Calculated results with some random noise added

compound, symmetry, case, theory, remark, result
fluorite CaF2, -, vacancy left by a missing F atom and the O_F substitutional defect side by side, approximate HSE06, the host may rearrange around O_F–v_F(+2); the host may rearrange around O_F(+1), fixed-charge binding energy (q = +2) -0.44 eV
cubic Y2O3, -, Ge_Y-N_O complex, approximate HSE06, -, binding energy (positive if they attract) (Ge_Y(-1) + N_O(-1) → Ge_Y–N_O(-2)) 0.44 eV
bulk 2H-MoS2, -, O_S-Ti_Mo pair, approximate HSE06, -, binding energy (positive if they attract) (O_S(0) + Ti_Mo(0) → O_S–Ti_Mo(0)) -0.07 eV
wurtzite GaN, -, Be replacing a Ga atom paired with P replacing a N atom, approximate HSE06, Be_Ga–P_N can rearrange into a lower defect, binding energy (positive if they attract) (Be_Ga(0) + P_N(0) → Be_Ga–P_N(0)) 1.11 eV
SnO2, P42/mnm, "interstitial Fe diffusion, rutile, charge +3, unpaired electrons: 5", approximate r2SCAN, -, migration barrier (along [0 0 1]) 0.16 eV
θ-Al2O3, -, substitutional Si on the Al site as a nearest neighbour of a vacancy left by a missing Al atom, approximate HSE06, the host may rearrange around Si_Al–v_Al(+1); the host may rearrange around Si_Al–v_Al(0), +1/0 level below the conduction band minimum 5.57 eV
diamond, -, Mg on C's site, approximate HSE06, -, -1/-2 charge-state transition energy above the VBM 3.04 eV
bulk 2H-WSe2, -, N on Se's site next to P on Se's site, approximate HSE06, -, binding energy (positive if they attract) (between neutral defects) 0.21 eV